Surrogate-model predictions

estimated r2SCAN+rVV10 gives Pm-3m PbTiO3(110) on R-3m NaScO2(10-14) a W_sep of 1.05 J/m².

estimated r2SCAN+rVV10 gives a RbLuSe2(10-14)/K2S(110) junction a W_sep of 0.43 J/m².

estimated r2SCAN+rVV10 predicts that a ScRh3(111)/MnPt(101) junction has a W_sep of 4.33 J/m².

estimated r2SCAN+rVV10 gives a TiAl(101)/MgAl2Se4(0001) junction (remark: this method failed a lab check: work of separation) a W_sep of 0.47 J/m².

estimated r2SCAN+rVV10 predicts that a Sr3V2O8(0001)/MgPSe3(0001) junction has a W_sep of 0.29 J/m².

estimated r2SCAN+rVV10 gives a tetragonal PbTiO3(100)/NaBr(110) junction a W_sep of 0.77 J/m².

estimated r2SCAN+rVV10 gives an InTe(110)/V2GaC(0001) junction a W_sep of 2.64 J/m².

estimated r2SCAN+rVV10 predicts that a PbF2(111)/SrZn2As2(0001) junction has a W_sep of 0.93 J/m².

estimated r2SCAN+rVV10 gives a hexagonal NbN(10-10)/NbAu2(11-20) junction a W_sep of 2.37 J/m².

estimated r2SCAN+rVV10 predicts that a KH(110)/InP(110) junction has a W_sep of 1.25 J/m².

estimated r2SCAN+rVV10 gives Fd-3m LuRh2(111) on P-4m2 CdZnTe2(001) [zincblende (100)] (remark: this method failed a lab check: work of separation) a W_sep of 1.91 J/m².

estimated r2SCAN+rVV10 gives a Cu2ZnSiS4(110)/KErS2(10-11) junction a W_sep of 0.53 J/m².

estimated r2SCAN+rVV10 predicts that a Ba2MgWO6(110)/SnO2(100) junction has a W_sep of 1.33 J/m².

estimated r2SCAN+rVV10 predicts that P63/mmc NbSe2(0001) on Pm-3m NbO(100) has a W_sep of 2.33 J/m².

estimated r2SCAN+rVV10 predicts that a FeSi(110)/Li2Te(110) junction has a W_sep of 1.18 J/m².

estimated r2SCAN+rVV10 predicts that a Mg4Ta2O9(0001)/TeO3(10-11) junction has a W_sep of 1.48 J/m².

estimated r2SCAN+rVV10 gives a Cu2ZnGeS4(110)/SnSb2Te4(0001) junction a W_sep of 0.34 J/m².

estimated r2SCAN+rVV10 predicts that Ca(001)/YSi(010) (remark: this method has passed no lab check, and failed one on pairs that react) has a W_sep of 1.2 J/m².

estimated r2SCAN+rVV10 gives Fm-3m ZrB12(100) on Fd-3m Si(100) (remark: this method failed a lab check: work of separation) a W_sep of 2.86 J/m².

estimated r2SCAN+rVV10 gives a RuGa2(001)/SrCaGe(001) junction a W_sep of 1.83 J/m².

estimated r2SCAN+rVV10 predicts that a PtSb(10-10)/BiInO3(100) junction (remark: this method failed a lab check: work of separation) has a W_sep of 0.66 J/m².

estimated r2SCAN+rVV10 gives a W2B(001)/YMg(110) junction a W_sep of 3.39 J/m².

estimated r2SCAN+rVV10 gives Im-3m Na(110) on Fm-3m BaTe(100) (remark: this method failed a lab check: work of separation) a W_sep of 0.32 J/m².

estimated r2SCAN+rVV10 gives a TaRu(111)/MoSi2(110) junction a W_sep of 5.06 J/m².